Rough figures, taken from calculations and perturbed at random

Formula  Symmetry  Case  Functional  Remark  Result
zinc-blende GaAs  F-43m, No. 216  vacancy-magnesium pair (VAs–MgGa)  approximate HSE06 hybrid DFT  v_As can rearrange into a lower defect  binding energy (positive if they attract) (Mg_Ga(-1) + v_As(0) → Mg_Ga–v_As(-1)) 0.96 eV
cubic In2O3  Ia-3, No. 206  vacancy-assisted diffusion of substitutional hafnium on indium sites, bixbyite, charge state -2  approximate r2SCAN meta-GGA  -  migration barrier (in all three dimensions) 2.6 eV
β-Ga2O3  -  lithium-chlorine pair (LiGa–ClO)  approximate HSE06 hybrid DFT  -  binding energy (positive if they attract) (between neutral defects) 4.45 eV
cubic Sc2O3  -  nitrogen-magnesium pair (NO–MgSc)  approximate HSE06 hybrid DFT  -  transition level above valence band (0/-1) 2.27 eV
cubic SiGe  F-43m, No. 216  Fe_i migration, ordered zinc-blende, charge state +1, unpaired electrons: 3  approximate HSE06 hybrid DFT  The search reached its limit of time before it had tried every likely hop, so a lower path is likelier than usual  migration barrier (in all three dimensions) 0.38 eV
wurtzite GaN  -  carbon-boron pair (CGa–BGa)  approximate HSE06 hybrid DFT  -  transition level above valence band (+2/+1) 0.97 eV
2H-WSe2  -  phosphorus-oxygen pair (PSe–OSe)  approximate HSE06 hybrid DFT  -  transition level above valence band (0/-1) 0.29 eV
w-AlN  -  zinc-titanium pair (ZnAl–TiAl)  approximate HSE06 hybrid DFT  -  binding energy (positive if they attract) (between neutral defects) 2.9 eV
orthorhombic Si2N2O  Cmc21, No. 36  Sn_i migration, orthorhombic, charge state +2  approximate HSE06 hybrid DFT  -  migration barrier (along [0 0 1]) 1.01 eV
baddeleyite (ZrO2)  -  calcium-aluminum pair (CaZr–AlZr)  approximate HSE06 hybrid DFT  the host may rearrange around Al_Zr–Ca_Zr(-1)  transition level above valence band (-1/-3) 1.84 eV
zinc-blende GaSb  F-43m, No. 216  vacancy-tellurium pair (VSb–TeSb)  approximate HSE06 hybrid DFT  the host may rearrange around Te_Sb–v_Sb(+2); Te_Sb–v_Sb(0) can rearrange into a lower defect; the host may rearrange around Te_Sb–v_Sb(0); Te_Sb–v_Sb can rearrange into a lower defect  transition level below conduction band (+2/0) 0.27 eV
A-type La2O3  -  hydrogen-hafnium pair (H_i–Hf_La)  approximate HSE06 hybrid DFT  a level of Hf_La–H_i(-1) may be missing  transition level above valence band (0/-1) 4.98 eV
β-Si3N4  P63/m, No. 176  carbon-aluminum pair (CSi–AlSi)  approximate HSE06 hybrid DFT  -  binding energy (positive if they attract) (Al_Si(-1) + C_Si(-1) → Al_Si–C_Si(-2)) -0.48 eV
cubic CoSi2  Fm-3m, No. 225  vacancy-assisted diffusion of substitutional arsenic on silicon sites, fluorite-type  approximate r2SCAN meta-GGA  -  migration barrier (in all three dimensions) 1.73 eV
cubic AlAs  F-43m, No. 216  He_i migration, zinc-blende, charge state 0  approximate HSE06 hybrid DFT  -  migration barrier (in all three dimensions) 0.3 eV
monoclinic InGaZnO4  P2/m, No. 10  nitrogen-aluminum pair (NO–AlGa), an ordered alloy  approximate HSE06 hybrid DFT  Al_Ga–N_O(+5) may not be converged; Al_Ga–N_O(+4) has rearranged away from the named sites; Al_Ga–N_O(+4) may not be converged  transition level above valence band (+5/+4) 0.02 eV
rutile TiO2  P42/mnm, No. 136  hydrogen-vacancy pair (H_i–V_Ti)  approximate HSE06 hybrid DFT  sensitive to the host's soft mode; the host may rearrange around v_Ti–H_i(+1)  transition level above valence band (+1/-3) 1.16 eV
cubic MgO  Fm-3m, No. 225  nitrogen-aluminum pair (NO–AlMg)  approximate HSE06 hybrid DFT  Al_Mg–N_O(+4) may not be converged  transition level above valence band (+4/+2) 0.13 eV
alpha-quartz SiO2  P3221, No. 154  zirconium-zirconium pair (ZrSi–ZrSi)  approximate HSE06 hybrid DFT  -  binding energy (positive if they attract) (Zr_Si(-1) + Zr_Si(0) → Zr_Si–Zr_Si(-1)) 0.25 eV
Si-I  -  sodium-gold pair (Na_i–Au_Si)  approximate HSE06 hybrid DFT  -  binding energy (positive if they attract) (Au_Si(-1) + Na_i(+1) → Au_Si–Na_i(0)) 1.1 eV
hexagonal Ti  P63/mmc, No. 194  vacancy-assisted diffusion of substitutional silicon on titanium sites, hcp  approximate r2SCAN meta-GGA  -  migration barrier (within the (0 0 1) plane) 0.9 eV
alpha-Al2O3  -  zinc-nitrogen pair (ZnAl–NO)  approximate HSE06 hybrid DFT  N_O–Zn_Al(+4) may not be converged  binding energy (positive if they attract) (N_O(+3) + Zn_Al(+1) → N_O–Zn_Al(+4)) 1.52 eV
monoclinic HfZrO4  Pc, No. 7  yttrium-aluminum pair (YHf–AlZr), an ordered alloy  approximate HSE06 hybrid DFT  the host may rearrange around Al_Zr–Y_Hf(+1)  transition level above valence band (+1/0) 1.05 eV
hexagonal BeO  P63mc, No. 186  Cr_i migration, wurtzite, charge state 0, unpaired electrons: 4  approximate HSE06 hybrid DFT  -  migration barrier (in all three dimensions) 1.74 eV
rhombohedral LaAlO3  R-3c, No. 167  Fe_i migration, rhombohedral, charge state 0  approximate r2SCAN meta-GGA  At the highest saddle the closed shell isn't the lowest electronic state; If the spin changes on the way, to 2 unpaired electrons, the barrier in r2SCAN could be as low as 1.96 eV; If the spin changes on the way, to 2 unpaired electrons, the barrier in HSE06 could be as low as 1.80 eV  migration barrier (in all three dimensions) 2.91 eV
monoclinic HfO2  P21/c  Nb on Hf's site next to interstitial O  approximate HSE06 hybrid DFT  the host may rearrange around Nb_Hf–O_i(-3)  transition level above valence band (-2/-3) 4.86 eV
GeO2  P42/mnm  K migration by the interstitial mechanism, rutile, charge +1  approximate HSE06 hybrid DFT  -  migration barrier (along [0 0 1]) 0.33 eV
CuAu-type InGaAs2  -  hydrogen-tellurium pair (H_i–Te_As), an ordered alloy  approximate HSE06 hybrid DFT  the host may rearrange around Te_As–H_i(0)  binding energy (positive if they attract) (Fermi level at mid-gap) -0.55 eV
cubic Y2O3  Ia-3, No. 206  Hf_i migration, bixbyite, charge state +2  approximate r2SCAN meta-GGA  -  migration barrier (in all three dimensions) 1.99 eV
zinc-blende ZnS  F-43m, No. 216  sodium-sodium pair (NaZn–NaZn)  approximate HSE06 hybrid DFT  -  binding energy (positive if they attract) (Na_Zn(-1) + Na_Zn(-1) → Na_Zn–Na_Zn(-2)) -0.69 eV
tetragonal SrTiO3  I4/mcm, No. 140  hydrogen-aluminum pair (H_i–Al_Ti)  approximate HSE06 hybrid DFT  sensitive to the host's soft mode; the perfect host can distort, which the reference lacks  binding energy (positive if they attract) (Fermi level at mid-gap) 0.37 eV
rutile SnO2  -  substitutional nitrogen impurity at the oxygen site (NO)  approximate HSE06 hybrid DFT  -  transition level above valence band (0/-1) 2.6 eV